According to ML-r2SCAN+D3, a-S40Se30Sb26Ge4 (remark: a learned potential made the glass) has an estimated Eg excluding tail states of 1.39 eV.

At the ML-r2SCAN level, the Cd3Co/a-ZrO2 interface (remark: a learned potential made the glass) shows a work of separation W_sep without relaxation of 0.56 J/m2.

According to ML-HSE06, Sb2As2OSe2S3 (P21) has an estimated energy band gap of 2.17 eV.

At the ML-r2SCAN level, NaDyO2 (No. 166) shows a bulk modulus B of 94 GPa.

According to ML-r2SCAN+rVV10, a dilute Fe solute in P (R-3m) has a solution energy relative to the elemental solute of 0.78 eV.

According to ML-r2SCAN+rVV10, a-B2O3-P2O5-Al2O3 (32 mol% P2O5 and 28 mol% Al2O3, balance B2O3) (remark: a learned potential made the glass) has an E_form of -2.66 eV per atom.

According to ML-r2SCAN, Sr2Cr2Cu3Ni13 (No. 1) (remark: without LO-TO splitting) has a top zone-centre optical mode of 324 cm-1.

According to ML-r2SCAN, tantalum containing dissolved selenium at 400 kelvin has a GB segregation free energy of -1.66 eV.